Machine-learning estimates, not calculations

hexagonal Ru(10$\bar{1}$0) on trigonal CaMg$_2$As$_2$(10$\bar{1}$1); ML-r2SCAN+rVV10 (remark: this method failed a lab check: work of separation); work of separation per unit area 2.05 J m⁻²
P-3m1 Mg3Sb2(0001) on P-3m1 MgAl2C2(0001); ML-r2SCAN+rVV10; work of separation per unit area 1.06 J m⁻²
cubic TiTc(111) on cubic TaIr$_3$(100); ML-r2SCAN+rVV10; work of separation per unit area 5.16 J m⁻²
hexagonal Pt$_2$Ge(11$\bar{2}$1) on orthorhombic Mg$_2$SiO$_4$(100); ML-r2SCAN+rVV10 (remark: this method failed a lab check: work of separation); work of separation per unit area 1.14 J m⁻²